ML estimates for possibly hypothetical materials:

Task: estimate the ML-r2SCAN+rVV10 with HSE06 band edges result for a Ni2In3 (01-11) contact on CoAl2O4 (100) (remark: this method failed a lab check).
Answer: Schottky barrier height for electrons 2.82 eV